compound & space group & functional & phonon free energy at 298 K [meV atom⁻¹] \\
\hline
LaBi2O3F3 & P21/c & ML-r²SCAN & -1 \\
Mn3Co & Imm2 & ML-r²SCAN & -9 \\
BaGaSnS$_3$ & P2$_1$/c, monoclinic & ML-r2SCAN+rVV10 & -30 \\
CuFe$_2$(TaO$_4$)$_2$(OH)$_2$ & P-1, triclinic & ML-r2SCAN+U & 74 \\
Sr2TaAsCl2O6 & Pnma & ML-r²SCAN & 19 \\
LaVAs$_3$ & P6$_3$/mmc, hexagonal & ML-r²SCAN & -28 \\
As2MgO4 & C2/m & ML-r2SCAN+rVV10 & 40 \\
C$_{10}$H$_{10}$Cl$_4$MnN$_2$ & C2/c, monoclinic & ML-r2SCAN+rVV10 & 172 \\
Yb$_8$Zr$_6$CuO$_{25}$ & Pmn2$_1$, orthorhombic & ML-r²SCAN & 30 \\
L21-Ni$_2$TiAl & - & ML-r²SCAN & -4 \\
Cu$_2$Ag$_3$TiS$_8$ & R-3m, rhombohedral & ML-r²SCAN & -18 \\
In$_3$Si$_7$Ge$_7$As$_{21}$Pd$_{12}$ & Cm, monoclinic & ML-r²SCAN & -16 \\